{"formula": "MgCB6", "sg": "Cmce", "xc": "ML-DFT-r2SCAN", "electronic contribution to the polarizability [Å³ per formula unit]": 10.8}
{"formula": "Cd2TiSn2O8", "sg": "C2/m", "xc": "ML-DFT-HSE06", "electronic contribution to the polarizability [Å³ per formula unit]": 20.5}
{"formula": "Hf3Mg2Bi2O11", "sg": "R3", "xc": "ML-DFT-HSE06", "electronic contribution to the polarizability [Å³ per formula unit]": 28.9}
{"formula": "La3FeAlSe7", "sg": "P63", "xc": "ML-DFT-HSE06", "electronic contribution to the polarizability [Å³ per formula unit]": 48.9}
{"formula": "BaFeO2", "sg": "Cmcm", "xc": "ML-DFT-r2SCAN", "electronic contribution to the polarizability [Å³ per formula unit]": 8.7}
{"formula": "AlIn2B3Se9", "sg": "Amm2", "xc": "ML-DFT-HSE06", "electronic contribution to the polarizability [Å³ per formula unit]": 53.0}
{"formula": "Na2CaAlF7", "sg": "Imma", "xc": "ML-DFT-HSE06", "electronic contribution to the polarizability [Å³ per formula unit]": 7.5}
{"formula": "Ca5SiGeO9", "sg": "C2/c", "xc": "ML-DFT-HSE06", "electronic contribution to the polarizability [Å³ per formula unit]": 19.8}